Estimated by a model fitted to DFT

ML-estimated r²SCAN+rVV10 run on Hf3AlN(001)/cubic TaN(100) interface finished: work of separation per unit area = 3.01 J m⁻²
ML-estimated r²SCAN+rVV10 run on Nb2C(011)/ilmenite-type CaSnO3(01-12) interface (remark: this method failed a lab check: work of separation) finished: work of separation per unit area = 2.11 J m⁻²
ML-estimated r²SCAN+rVV10 run on Sr3SiO(100)/MgTa2O6(101) interface finished: work of separation per unit area = 0.95 J m⁻²
ML-estimated r²SCAN+rVV10 run on P-6m2 WC(10-10) on Pbcn AlTaO4(010) (remark: this method failed a lab check: work of separation) finished: work of separation per unit area = 1.36 J m⁻²
ML-estimated r²SCAN+rVV10 run on P4/mbm Ta3B2(110) on Pnma YF3(010) (remark: this method failed a lab check: work of separation) finished: work of separation per unit area = 1.09 J m⁻²
ML-estimated r²SCAN+rVV10 run on MnPd(001)/SrMg(110) interface finished: work of separation per unit area = 2.32 J m⁻²
ML-estimated r²SCAN+rVV10 run on Zr2Ni(110)/Tm(0001) interface finished: work of separation per unit area = 3.04 J m⁻²
ML-estimated r²SCAN+rVV10 run on IrO2(101)/HgPo(100) interface finished: work of separation per unit area = 1.17 J m⁻²
ML-estimated r²SCAN+rVV10 run on Fm-3m Au(100) on Fm-3m NaH(100) (remark: this method failed a lab check: work of separation) finished: work of separation per unit area = 1.25 J m⁻²
ML-estimated r²SCAN+rVV10 run on NdCd(100)/NaF(100) interface (remark: this method failed a lab check: work of separation) finished: work of separation per unit area = 0.41 J m⁻²
ML-estimated r²SCAN+rVV10 run on Zr5Te4(100)/BeTe(110) interface (remark: this method failed a lab check: work of separation) finished: work of separation per unit area = 0.74 J m⁻²
ML-estimated r²SCAN+rVV10 run on TiO2(100) (P4_2/mnm)/BP(100) interface finished: work of separation per unit area = 2.13 J m⁻²
ML-estimated r²SCAN+rVV10 run on Ta5Si3(101)/tetragonal MoO2(100) interface finished: work of separation per unit area = 3.2 J m⁻²
ML-estimated r²SCAN+rVV10 run on Pm-3m TmAu(110) on F-43m CuI(110) (remark: this method failed a lab check: work of separation) finished: work of separation per unit area = 1.38 J m⁻²
ML-estimated r²SCAN+rVV10 run on I4/mmm Pt2Si(100) on Pm-3m Ti3InN(100) finished: work of separation per unit area = 3.38 J m⁻²
ML-estimated r²SCAN+rVV10 run on P63/mmc Ti(10-11) on Aem2 Bi2TeO5(100) (remark: this method failed a lab check: work of separation) finished: work of separation per unit area = 5.17 J m⁻²